According to ML-HSE06+SOC, the In$_{0.4375}$Ga$_{0.5625}$As$_{0.1875}$P$_{0.8125}$/CdS heterojunction, coherently strained to (001)-oriented GaAs (remark: this method failed a lab check) has a valence band lineup (In$_{0.4375}$Ga$_{0.5625}$As$_{0.1875}$P$_{0.8125}$ measured from CdS) of 0.97 eV.

At the ML-r2SCAN+rVV10 with HSE06 band edges level, Ca$_4$Bi$_2$O(001) on a GaAs(110) substrate shows a valence band lineup (Ca$_4$Bi$_2$O measured from GaAs) of 0.90 eV.

According to ML-r2SCAN meta-GGA, Ca2Ga6Ni10Ir [C2] has a B$_0$ of 137 GPa.

At the ML-r2SCAN+rVV10 level, amorphous Te$_{36}$Si$_{29}$Ge$_{22}$Se$_{13}$ (remark: a learned potential made the glass) shows a Young's modulus E of 29.2 GPa.

At the ML-r2SCAN meta-GGA level, a neutral N vacancy in AlAs$_3$N$_2$ [P6$_3$/mmc] (under nitrogen-rich conditions) shows a formation energy of 2.86 eV.

According to ML-HSE06 hybrid DFT, Nb2FeP4N2 [C2/m] has an estimated E$_{gap}$ of 0.00 eV.

At the ML-DFT (PBEsol) level, Sc2Pd4SbGe [P4/mmm] shows a ΔE$_f$ of -0.81 eV atom⁻¹.

According to an ML model of a learned potential, amorphous Si$_{0.88}$Sr$_{0.12}$O$_{1.64}$N$_{0.16}$ has a density ρ of 2.59 g/cm³.

According to an ML model of the study of adsorption in HSE06 (starting from r2SCAN's structures), the (001) facet of HfNTi$_2$ [C2/m] has a HSE06-calculated hydrogen adsorption energy ΔE_H of -1.61 eV.

At the ML-r2SCAN+rVV10 with HSE06 band edges level, a V$_3$S(110) contact to B$_4$C(010) (remark: this method failed a lab check) shows a Schottky barrier Φ$_n$ of 2.21 eV.

According to ML-r2SCAN meta-GGA, Ag$_4$Sc$_5$Ti [P4/mmm] has a plasma energy of 3.27 eV.

At the ML-r2SCAN+rVV10 with HSE06 band edges level, K(110) on a Ta$_2$O$_5$(110) substrate shows a Schottky barrier Φ$_n$ of 0.61 eV.